# Approximate values from a learned model for materials that may not exist (not simulated directly)

Task: estimate the ML-GW (G0W0@HSE06) result for ZnIn$_2$SiSb$_4$ (space group No. 160).
Answer: predicted band gap 0.27 eV

Q: What does ML-HSE give for Sr$_2$SnZrS$_5$ (space group No. 36)?
A: The predicted band gap is 0.71 eV.

Q: What does ML-HSE give for Mg2ZnSeS2 (space group Cmc21)?
A: The predicted band gap is 3.87 eV.

Task: estimate the ML-HSE result for Sr$_4$YBi$_2$AlO$_{12}$ (space group No. 2).
Answer: predicted band gap 3.11 eV

Q: What does ML-HSE give for RaMgIn2Ga2Te8 (space group I-4)?
A: The predicted band gap is 1.91 eV.

Task: estimate the ML-QSGW result for LaSb$_3$S$_9$ (space group No. 63).
Answer: predicted band gap 1.83 eV

Task: estimate the ML-HSE result for Cs$_2$CuHgCl$_6$ (space group No. 139).
Answer: predicted band gap 2.31 eV

Q: What does ML-HSE give for C$_{13}$H$_{13}$N$_4$O$_7$P (space group No. 8)?
A: The predicted band gap is 3.23 eV.

Q: What does ML-HSE give for Ca(BH$_4$)$_2$ (space group No. 19)?
A: The predicted band gap is 6.76 eV.

Task: estimate the ML-HSE result for HgAl$_2$Ga$_2$As$_4$S (space group No. 160).
Answer: predicted band gap 1.52 eV

Q: What does ML-HSE give for CaBWO6 (space group P-31c)?
A: The predicted band gap is 0.00 eV.

Q: What does an ML model of an optimally tuned hybrid with spin-orbit coupling give for Ca$_4$HfMn$_4$Si$_3$S$_{16}$ (space group No. 14)?
A: The predicted band gap is 3.35 eV.